Formula & Space group & Method & Remark & Predicted band-gap energy [eV] \\
\hline
O1 Rb6 Te2 & Cmce, No. 64 & ML-DFT-HSE06 & - & 2.3 \\
SrBeMnSe3 & Cmcm & ML-DFT-HSE06 & - & 2.4 \\
C$_{13}$H$_{12}$ClNO$_2$ & P$\bar{1}$, No. 2 & ML-DFT-HSE06 & - & 3.6 \\
RbNaCdO2 & C2/m & ML-DFT-HSE06 & - & 2.3 \\
K2Ag2GeTe4 & Fmm2 & ML-G0W0 with spin-orbit coupling & - & 1.1 \\
HfAs2S7 & Fddd & ML-DFT-HSE06 & - & 2.3 \\
Ir2 La2 Rb6 Te12 U1 Y1 & I$\bar{4}$2d, No. 122 & ML-DFT-HSE06 & - & 0.9 \\
Be1 Cs2 O4 Sn1 & Fddd, No. 70 & ML-DFT-HSE06 & - & 4.5 \\
K3 Na2 P3 Sn1 & P2$_1$/c, No. 14 & ML-DFT-HSE06 & - & 1.8 \\
O2 Tl1 Y1 & R$\bar{3}$m, No. 166 & ML-DFT-HSE06 & - & 2.2 \\
Ca1 Hg1 O4 & P2$_1$/c, No. 14 & ML-DFT-HSE06 & - & 2.2 \\
Ag2 Ge1 Mg1 S1 Se3 & Cm, No. 8 & ML-DD-r²SCANH with spin-orbit coupling & - & 1.6 \\
Ga4 Ge1 O14 Pb2 Ti1 & P1, No. 1 & ML-DFT-HSE06 & - & 2.6 \\
Hf1 O14 Si1 Ta4 & P$\bar{3}$, No. 147 & ML-DFT-HSE06 & - & 4.9 \\
MoAgAsS & Pmn21 & ML-DFT-HSE06 & - & 0.3 \\
LiAlC2O6 & I-42d & ML-DFT-HSE06 & - & 7.3 \\
Ag2 Dy1 Nd1 Se4 & P2$_1$/c, No. 14 & ML-DFT-HSE06 & 4f levels left out & 1.9 \\
Ba2 Cr3 O8 Y1 & P4/mmm, No. 123 & ML-DFT-HSE06 & - & 0.0 \\
Ba1 F8 H6 & P$\bar{6}$2c, No. 190 & ML-G0W0 with spin-orbit coupling & - & 11.3 \\
Cu5 Si2 Te7 & C2, No. 5 & ML-DFT-HSE06 & - & 0.0 \\
Cs3RbB4 & Pm-3m & ML-DFT-HSE06 & - & 1.2 \\
Ca2FeAlO5 & Pbam & ML-DFT-HSE06 & - & 3.3 \\
Ce1 Li2 Se3 & C2/m, No. 12 & ML-DFT-HSE06 & - & 1.8 \\
Al1 N1 P1 U1 & R$\bar{3}$m, No. 166 & ML-DFT-HSE06 & - & 0.4 \\